ML estimates (not calculations):

RuSb on 3C-SiC(001)
functional: ML-DFT (r2SCAN)
interface energy: 1.36 J/m²

Zr2Si on GaSb(110)
functional: ML-DFT (r2SCAN)
interface energy: 0.67 J/m²

IrGa/3C-SiC(001) stack
functional: ML-DFT (r2SCAN)
interface energy: 0.55 J/m²

Cd/InP(110) stack
functional: ML-DFT (r2SCAN)
interface energy: 0.52 J/m²

Sr/GaP(001) stack
functional: ML-DFT (r2SCAN)
interface energy: -2.04 J/m²

YRh2/ZnO(000-1) stack
functional: ML-DFT (r2SCAN)
interface energy: -2.63 J/m²

Pt3Zn/SiGe(110) stack
functional: ML-DFT (r2SCAN)
interface energy: -1.37 J/m²

Au2Bi on CdS(000-1)
functional: ML-DFT (r2SCAN)
interface energy: 0.32 J/m²

MgRh/InGaAs2(001) stack
functional: ML-DFT (r2SCAN)
interface energy: 0.15 J/m²

ScSn2/ZnO(000-1) stack
functional: ML-DFT (r2SCAN)
interface energy: -3.29 J/m²

La3Sn7/α-Ga2O3(0001) stack
functional: ML-DFT (r2SCAN)
interface energy: -1.66 J/m²

Zr5Ge3 on AlGaN2(10-10)
functional: ML-DFT (r2SCAN)
interface energy: 0.75 J/m²